Learned estimates of DFT results (not calculations)

[ML-r²SCAN] NiSi/AlSb (001) interface: areal energy density of the interface = 1.12 J/m2
[ML-r²SCAN] Hf2YN3 (Pnma), (102) slab: surface energy γ = 1.58 J/m2